Estimates, from a fitted model

ML-estimated band gap [electronvolts]:
Y2Se3 is 2.2
MgCd$_{2}$HgSe$_{3.75}$S$_{0.25}$ is 1.6
ZnCoC2O4 is 3.5
RbReSn$_{2}$Te$_{6}$ is 0.48
Rb2ZrPt3S6 is 1.5
Ca3In2As4 is 0.9
SrScCuO$_{3}$ [Cmcm] is 3.5
Ti(WO$_{4}$)$_{2}$ [P2$_{1}$3] is 3.5
KH$_{3}$Se$_{1.95}$Ir$_{0.05}$O$_{6}$ is 3.3
Ga1.93Pb0.07O3 is 4.7
Sr$_{0.25}$Ba$_{2.75}$Al$_{2}$S$_{6}$ [C2/c] is 3.9
Cs2BaV4O12 is 2.8
PBrTe is 1.8
Zn$_{2.9}$Mg$_{0.1}$P$_{2}$ is 1.5
BiSe$_{3}$ is 0.72
LiPbF$_{3}$ is 5.3
Cs2Sn0.3Ir0.7Br6 is 1.5
Tl$_{3}$BiS$_{3}$ is 1.4
GdH$_{2}$BrO$_{5}$ is 4.9
Na$_{2}$WSeO$_{6}$ is 4.3
FeCu$_{2}$ClO$_{3}$ [P4/nmm] is 1.5
Ca0.75Sr2.25B2N4 is 3.4
Ta$_{0.01}$P$_{1.99}$O$_{3}$ [P2$_{1}$/m] is 4.4
Sr$_{3.8}$Ba$_{0.2}$MoN$_{4}$O is 2.1